Estimates for ideal, clean interfaces

{"formula": "film of YB₂(112̄0) on CoGe(001)", "xc": "ML-predicted r2SCAN+rVV10", "work of separation [J/m^2]": 4.28}
{"formula": "film of MoN(101̄0) on IrSi(101)", "xc": "ML-predicted r2SCAN+rVV10", "work of separation [J/m^2]": 2.93}
{"formula": "film of Co₂Al₉(101) on PbSe(110)", "xc": "ML-predicted r2SCAN+rVV10", "remark": "this method failed a lab check: work of separation", "work of separation [J/m^2]": 1.33}
{"formula": "film of Se(101̄0) on BaMg₂Bi₂(0001)", "xc": "ML-predicted r2SCAN+rVV10", "work of separation [J/m^2]": 0.66}
{"formula": "RuAl(110) deposited on LaInO₃(001) (orthorhombic perovskite structure)", "xc": "ML-predicted r2SCAN+rVV10", "remark": "this method failed a lab check: a work of adhesion's change between two substrates", "work of separation [J/m^2]": 2.22}
{"formula": "film of ScB₁₂(110) on Yb(100)", "xc": "ML-predicted r2SCAN+rVV10", "work of separation [J/m^2]": 3.18}
{"formula": "film of TiC(100) on Na₂Se(110)", "xc": "ML-predicted r2SCAN+rVV10", "remark": "this method failed a lab check: work of separation", "work of separation [J/m^2]": 0.45}
{"formula": "film of TiSi(110) on RbO(001)", "xc": "ML-predicted r2SCAN+rVV10", "remark": "this method failed a lab check: work of separation", "work of separation [J/m^2]": 0.36}
{"formula": "film of FeNi(101) on Li(100)", "xc": "ML-predicted r2SCAN+rVV10", "work of separation [J/m^2]": 2.01}
{"formula": "film of PtGe(001) on TiO₂(112) [I4₁/amd]", "xc": "ML-predicted r2SCAN+rVV10", "remark": "this method failed a lab check: work of separation", "work of separation [J/m^2]": 0.57}
{"formula": "film of Be(0001) on Cu(110)", "xc": "ML-predicted r2SCAN+rVV10", "work of separation [J/m^2]": 3.24}
{"formula": "P-62m TaN(10-10) on Fddd Ag2SO4(001)", "xc": "ML-predicted r2SCAN+rVV10", "remark": "this method failed a lab check: work of separation", "work of separation [J/m^2]": 2.6}
{"formula": "film of CuAlS₂(110) on TaRuSb(110)", "xc": "ML-predicted r2SCAN+rVV10", "work of separation [J/m^2]": 1.47}
{"formula": "film of ScB₂(112̄0) on Ag(110)", "xc": "ML-predicted r2SCAN+rVV10", "work of separation [J/m^2]": 2.23}
{"formula": "film of Co₂MnGe(100) on GaAs(100)", "xc": "ML-predicted r2SCAN+rVV10", "remark": "this method failed a lab check: work of separation", "work of separation [J/m^2]": 3.08}
{"formula": "film of TiN(100) on CdTe(110)", "xc": "ML-predicted r2SCAN+rVV10", "remark": "this method failed a lab check: work of separation", "work of separation [J/m^2]": 0.43}
{"formula": "film of Ni₃Se₂(011̄2) on K₃AuO(110)", "xc": "ML-predicted r2SCAN+rVV10", "remark": "this method failed a lab check: work of separation", "work of separation [J/m^2]": 0.84}
{"formula": "film of Mo₃Si(110) on Ca₂SnO₄(101)", "xc": "ML-predicted r2SCAN+rVV10", "remark": "this method failed a lab check: work of separation", "work of separation [J/m^2]": 2.58}
{"formula": "film of monoclinic MoO₂(100) on BiTaO₄(010)", "xc": "ML-predicted r2SCAN+rVV10", "remark": "this method failed a lab check: work of separation", "work of separation [J/m^2]": 1.29}
{"formula": "film of LiOH(001) on MgTe₂(100)", "xc": "ML-predicted r2SCAN+rVV10", "work of separation [J/m^2]": 0.19}
{"formula": "film of YSi(010) on NiSb(101̄0)", "xc": "ML-predicted r2SCAN+rVV10", "work of separation [J/m^2]": 1.94}
{"formula": "Fm-3m TiN(100) on Pmmm KAuO2(010)", "xc": "ML-predicted r2SCAN+rVV10", "remark": "this method failed a lab check: work of separation", "work of separation [J/m^2]": 0.26}
{"formula": "film of ErMg(111) on ScB₂(101̄1)", "xc": "ML-predicted r2SCAN+rVV10", "work of separation [J/m^2]": 2.8}
{"formula": "I213 Hg3S2Cl2(100) on I4/mmm Ba3In2O6(001)", "xc": "ML-predicted r2SCAN+rVV10", "work of separation [J/m^2]": 0.79}
{"formula": "Pm-3m BaMoO3(100) on F-43m TiNiSn(100)", "xc": "ML-predicted r2SCAN+rVV10", "remark": "this method failed a lab check: work of separation", "work of separation [J/m^2]": 2.49}
{"formula": "Im-3m Nb(110) on I4/m Nb5Te4(110)", "xc": "ML-predicted r2SCAN+rVV10", "work of separation [J/m^2]": 2.23}
{"formula": "film of Li₃P(0001) on KTbS₂(0001)", "xc": "ML-predicted r2SCAN+rVV10", "work of separation [J/m^2]": 0.4}
{"formula": "Pt(111) deposited on NiSi₂(111) (fluorite structure)", "xc": "ML-predicted r2SCAN+rVV10", "remark": "this method has passed no lab check, and failed one on pairs that react", "work of separation [J/m^2]": 4.11}
{"formula": "film of Ca₄P₂O(001) on SnF₃(100)", "xc": "ML-predicted r2SCAN+rVV10", "work of separation [J/m^2]": 1.32}
{"formula": "film of ZrAl₃(001) on NbPd₃(001)", "xc": "ML-predicted r2SCAN+rVV10", "work of separation [J/m^2]": 5.17}
{"formula": "film of SiTe₂(011̄1) on IrO₂(100)", "xc": "ML-predicted r2SCAN+rVV10", "work of separation [J/m^2]": 1.97}
{"formula": "Cmcm TiSi2(010) on R-3m RbNdO2(10-14)", "xc": "ML-predicted r2SCAN+rVV10", "remark": "this method failed a lab check: work of separation", "work of separation [J/m^2]": 1.08}